Surrogate-model predictions

[ML-r2SCAN+rVV10] Au(111) on Al-ended Ti2AlC(0001) (211 MAX structure) (remark: this method has passed no lab check, and failed one on pairs that react): interfacial work of separation = 3.05 J/m2
[ML-r2SCAN+rVV10] tetragonal TaAs(001)/rhombohedral AlF3(10-14) junction (remark: this method failed a lab check: work of separation): interfacial work of separation = 0.36 J/m2
[ML-r2SCAN+rVV10] hexagonal V2AlC(0001)/rhombohedral SbI3(0001) junction (remark: this method failed a lab check: work of separation): interfacial work of separation = 1.79 J/m2
[ML-r2SCAN+rVV10] monoclinic MoO2(100)/Fe2P-type Pd2Si(0001) junction: interfacial work of separation = 1.54 J/m2
[ML-r2SCAN+rVV10] tetragonal TiSb2(112)/tetragonal Mo5Si3(101) junction: interfacial work of separation = 2.93 J/m2
[ML-r2SCAN+rVV10] tetragonal Sn(100)/orthorhombic AlInN2(100) [wurtzite (11-20)] junction (remark: this method failed a lab check: work of separation): interfacial work of separation = 1.45 J/m2
[ML-r2SCAN+rVV10] cubic RhSi(100)/tetragonal Sn(100) junction: interfacial work of separation = 1.53 J/m2
[ML-r2SCAN+rVV10] WC-type ZrTe(10-10)/cubic GaSb(110) junction (remark: this method failed a lab check: work of separation): interfacial work of separation = 0.25 J/m2
[ML-r2SCAN+rVV10] I4/mcm CoSn2(110) on I41/amd Mo2N(100): interfacial work of separation = 2.4 J/m2
[ML-r2SCAN+rVV10] cubic ScPd3(110)/orthorhombic GeSe(001) junction (remark: this method failed a lab check: work of separation): interfacial work of separation = 2.42 J/m2
[ML-r2SCAN+rVV10] cubic HfW2(100)/tetragonal CuMnAs(001) junction: interfacial work of separation = 4.51 J/m2
[ML-r2SCAN+rVV10] bcc Cr(110)/cubic Laves phase YRh2(100) junction: interfacial work of separation = 3.7 J/m2
[ML-r2SCAN+rVV10] F-43m GaP(110) on I-42m Cu2ZnGeSe4(001): interfacial work of separation = 0.59 J/m2
[ML-r2SCAN+rVV10] Pm-3m YbIn(110) on Im-3 IrSb3(110) (remark: this method failed a lab check: work of separation): interfacial work of separation = 1.97 J/m2
[ML-r2SCAN+rVV10] hexagonal Nb3Se4(11-20)/hexagonal InN(10-10) junction (remark: this method failed a lab check: work of separation): interfacial work of separation = 1.33 J/m2
[ML-r2SCAN+rVV10] cubic SrPd2(111)/wurtzite-derived Mg2PN3(100) junction (remark: this method failed a lab check: work of separation): interfacial work of separation = 1.18 J/m2